ML estimates for possibly hypothetical materials (not calculations)

Formula; Space group; Case; Theory; Close anti-site pair energy [eV]
Ta-Nb-Ga compound Ta3Nb3Ga2; R32; Ta–Nb exchange defect, charge: 0; ML-r2SCAN meta-GGA; -0.18
Ir-Ca compound Ir2Ca13; P-1; Ir–Ca exchange defect, charge: 0; ML-r2SCAN meta-GGA; 2.77